Surrogate-model predictions for possibly hypothetical materials (not first-principles results)

[ML-r²SCAN] Ir2Pt4Si5 (space group P2_1/m, #11): formation enthalpy = -0.7 eV/atom
[ML-r2SCAN+U+rVV10] Fr2LiYb4Mn3Pb2Cl24 (space group P4mm): estimated bandgap = 0.0 eV
[ML-r²SCAN] OsRu on amorphous ZrO2 (remark: a learned potential made the glass; this method failed a lab check): effective work function = 4.5 eV
[ML-r²SCAN] Ra4BAsS3 (space group P63/mmc), (10-16) surface: surface energy = 0.5 J m⁻²
[ML-r2SCAN+rVV10] LaNbO4(011) (space group Iba2, #45): surface energy = 1.2 J m⁻²
[ML-r²SCAN] TlPbSbO6 (space group P312, #149): ħω_p (r²SCAN) = 1.1 eV
[ML-r²SCAN] ordered Hf1.5Ti0.5N(12-1) (space group Pm, #6): work function = 3.7 eV
[ML-r²SCAN] TaRu9Co2 (space group P4/mmm): estimated bandgap = 0.0 eV
[ML-r²SCAN] Ag (space group Fm-3m, #225), dilute Sc impurity: ΔH_sol (elemental solute reference) = -0.5 eV
[ML-r2SCAN with HSE06 band edges] TaPt3 on SiGe(001) (remark: this method failed a lab check): n-SBH = 0.7 eV
[ML-HSE06] SrBe2P2 (space group I4/mmm, #139): high-frequency dielectric constant = 8
[ML-r2SCAN+rVV10] Zn3Tl2Te6 (space group C2, #5): conduction-band effective mass = 0.18 m0
[ML-r2SCAN+rVV10] stack of two HfZrSe4 monolayers (remark: this method failed a lab check): work of adhesion (Wad) = 0.29 J m⁻²
[ML-r²SCAN] Rb7La7TiO16 (space group P-4m2), at 300 K: lattice thermal conductivity κ_pure of isotopically pure material = 1.8 W/(m·K)
[ML-r²SCAN] ZnSrMgWO6 (space group F-43m, #216), calculated at 300 K: lattice thermal conductivity κ_pure of isotopically pure material = 2.9 W/(m·K)
[ML-r2SCAN+rVV10 with HSE06 band edges] ordered Mg0.25Cd0.25Hg0.5Te (space group I-42m, #121), B_Te defect (remark: further charges may be stable): ε(0/-1) − Ev = 0.3 eV